Learned estimates of DFT results for possibly hypothetical materials

Compound & Functional & Remark & Electron barrier from the first layer into the second [eV] \\
\hline
β-Al0.5In0.5GaO3/β-AlIn0.25Ga0.75O3 on β-Al1.25Ga0.75O3(010) & an ML model of a dielectric-dependent hybrid + SOC & this method failed a lab check & 0.84 \\
BaHf0.75Ti0.25O3/BaSn0.25Ti0.75O3 on SrZrO3(001) & an ML model of a dielectric-dependent hybrid + SOC & this method failed a lab check & -0.80 \\
interface of LaScO3 with Sr0.5Ca0.5ZrO3, (001) orientation, at the in-plane lattice constant of KTaO3 & an ML model of a dielectric-dependent hybrid + SOC & this method failed a lab check & -0.77 \\
interface of SrSnO3 with LaAl0.5Sc0.5O3, (001) orientation, at the in-plane lattice constant of CaHfO3 & an ML model of a dielectric-dependent hybrid + SOC & this method failed a lab check & 2.55 \\
interface of PbSn0.75Ti0.25O3 with Sr0.5Pb0.5Hf0.25Ti0.75O3, (001) orientation, at the in-plane lattice constant of PbHf0.25Ti0.75O3 & an ML model of a dielectric-dependent hybrid + SOC & this method failed a lab check & -0.45 \\
interface of Sr0.5Pb0.5TiO3 with Ba0.5Pb0.5Sn0.25Ti0.75O3, (001) orientation, at the in-plane lattice constant of SrTiO3 & an ML model of a dielectric-dependent hybrid + SOC & this method failed a lab check & -0.19 \\
interface of K0.5Ag0.5Nb0.75Sb0.25O3 with BaTiO3, (001) orientation, at the in-plane lattice constant of PbHf0.75Sn0.25O3 & an ML model of a dielectric-dependent hybrid + SOC & this method failed a lab check & 0.27 \\
interface of Ca0.5Pb0.5Zr0.5Hf0.5O3 with K0.5Na0.5NbO3, (001) orientation, at the in-plane lattice constant of Ca0.5Pb0.5Zr0.5Hf0.5O3 & an ML model of a dielectric-dependent hybrid + SOC & this method failed a lab check & -2.42 \\
KNbO3/La0.5Bi0.5InO3 on CaZrO3(001) & an ML model of a dielectric-dependent hybrid + SOC & this method failed a lab check & 1.77 \\
interface of PbSnO3 with Sr0.5Pb0.5TiO3, (001) orientation, at the in-plane lattice constant of SrTiO3 & an ML model of a dielectric-dependent hybrid + SOC & this method failed a lab check & -0.17 \\
interface of SrZrO3 with Ba0.5Ca0.5Sn0.25Ge0.75O3, (001) orientation, at the in-plane lattice constant of Ba0.5Pb0.5TiO3 & an ML model of a dielectric-dependent hybrid + SOC & this method failed a lab check & -3.08 \\
K0.5Ag0.5NbO3/BaHf0.5Sn0.5O3 on SrTiO3(001) & an ML model of a dielectric-dependent hybrid + SOC & this method failed a lab check & 3.41 \\
KNbO3/Sr0.5Pb0.5Hf0.75Sn0.25O3 on BiGa0.75In0.25O3(001) & an ML model of a dielectric-dependent hybrid + SOC & this method failed a lab check & 2.09 \\
interface of PbHfO3 with KTa0.25Sb0.75O3, (001) orientation, at the in-plane lattice constant of CaZrO3 & an ML model of a dielectric-dependent hybrid + SOC & this method failed a lab check & -1.61 \\
interface of β-(Al0.25Ga0.75)2O3 with β-(Al0.625Ga0.375)2O3, (010) orientation, at the in-plane lattice constant of β-Al0.25In0.25Ga1.5O3 & an ML model of a dielectric-dependent hybrid + SOC & this method failed a lab check & 0.79 \\
interface of β-AlYO3 with β-Al1.5In0.25Ga0.25O3, (010) orientation, at the in-plane lattice constant of β-In0.25Ga1.75O3 & an ML model of a dielectric-dependent hybrid + SOC & this method failed a lab check & -1.19 \\
PbSnO3/SrHf0.75Ti0.25O3 on BiScO3(001) & an ML model of a dielectric-dependent hybrid + SOC & this method failed a lab check & 0.93 \\
interface of β-(Al0.625Ga0.375)2O3 with β-(Al0.75Ga0.25)2O3, (001) orientation, at the in-plane lattice constant of β-Al0.5In0.25Ga1.25O3 & an ML model of a dielectric-dependent hybrid + SOC & this method failed a lab check & 0.16 \\
interface of LaScO3 with LaAl0.5Y0.5O3, (001) orientation, at the in-plane lattice constant of LaInO3 & an ML model of a dielectric-dependent hybrid + SOC & this method failed a lab check & 0.45 \\
interface of β-(In0.125Ga0.875)2O3 with β-Al1.25In0.25Ga0.5O3, (001) orientation, at the in-plane lattice constant of β-Al0.5In0.5GaO3 & an ML model of a dielectric-dependent hybrid + SOC & this method failed a lab check & 0.74 \\
Ca0.5Pb0.5Zr0.5Sn0.5O3/SrGeO3 on BaSnO3(001) & an ML model of a dielectric-dependent hybrid + SOC & this method failed a lab check & -2.96 \\
PbZr0.75Ti0.25O3/BaZrO3 on NdGaO3(001) & an ML model of a dielectric-dependent hybrid + SOC & this method failed a lab check & 0.84 \\
PbTiO3/SrHf0.25Ti0.75O3 on KNbO3(001) & an ML model of a dielectric-dependent hybrid + SOC & this method failed a lab check & 0.20 \\
PbSnO3/Ba0.5Pb0.5ZrO3 on LSAT(001) & an ML model of a dielectric-dependent hybrid + SOC & this method failed a lab check & 0.87 \\